Estimated by a model fitted to DFT

Calculations on pyrochlore Bi2Ru2O7(100) on top of WC-type MoP(10-10) with ML-estimated r2SCAN+rVV10 yield a work of separation W_sep of 1.38 J m-2.
With ML-estimated r2SCAN+rVV10, we obtain for Pm-3m LuPd(100) on I4/mmm Ba2ZnN2(101) (remark: this method failed a lab check: work of separation) a work of separation W_sep of 0.94 J m-2.
With ML-estimated r2SCAN+rVV10, we obtain for CsCl-type HoHg(110) on top of tetragonal Nb5Si3(110) a work of separation W_sep of 3.01 J m-2.
With ML-estimated r2SCAN+rVV10, we obtain for cubic KCl(110) on top of monoclinic HfS3(001) a work of separation W_sep of 0.23 J m-2.